Learned estimates of DFT results for known or invented materials

With ML-RPBE, we obtain for the (0001) surface of V2ZrGe [P63/mmc] an adsorption energy of N by RPBE of -2.59 eV. Calculations on Sn(100) with a TiSi2(111) (Fddd) overlayer with ML-r2SCAN+rVV10 (remark: this method failed a lab check) yield a work of separation of 1.32 J/m². Calculations on P63/mcm Zr5Si3(0001) on Fm-3m PbSe(100) with ML-r2SCAN+rVV10 (remark: this method failed a lab check) yield a work of separation of 2.23 J/m². With ML-HSE06 + SOC, we obtain for the Zn0.375Cd0.625Se/In0.8125Al0.1875P heterojunction, strained to AlAs0.25Sb0.75 (001) (remark: this method failed a lab check) an electron barrier from the first layer into the second of 0.30 eV. With ML-r²SCAN, we obtain for the (111) surface plane of HgAg2SiS4 [P21/m, #11] (from the bulk band edges) an ionization energy of 5.78 eV. Calculations on the (111) surface plane of Sc25Si5AsC3 [Cm, #8] with ML-r²SCAN yield a work function of 3.11 eV. Calculations on Al and Ti on each other's sites in Ti5Al3N [P63/mcm] (charge: 0) with ML-r²SCAN yield an energy to exchange two nearby atoms of 1.56 eV. With ML-r2SCAN with HSE06 band edges, we obtain for N on O's site in LiNbO2 [P63/mmc] (remark: further charges may be stable) a transition level above valence band (0/-1) of 0.11 eV. Calculations on the β-Al1.25In0.5Ga0.25O3/β-Y2O3 heterojunction, strained to β-Al1.5Ga0.5O3 (−201) with an ML model of a dielectric-dependent hybrid + SOC (remark: this method failed a lab check) yield a hole barrier from the first layer into the second of -0.03 eV. Calculations on (Ta,Be)O_x-inserted amorphous SiO2/HfO2 (inserted cations: 75% Ta, 25% Be) with ML-r²SCAN (remark: a learned potential made the glass; this method failed a lab check; the HfO2 is largely crystalline) yield a threshold shift of -0.067 V. Calculations on melt-quenched amorphous Sn17.9Zn8.2Ga7.1Zr4.1O62.8 with ML-r2SCAN+rVV10 (remark: a learned potential made the glass) yield a density of 6.09 g/cm³. Calculations on amorphous Zr40Al33Si22Hf5 oxynitride with 50% N with ML-r2SCAN with HSE06's shift (remark: a learned potential made the glass; this method failed a lab check) yield an estimated Tauc gap of 3.55 eV.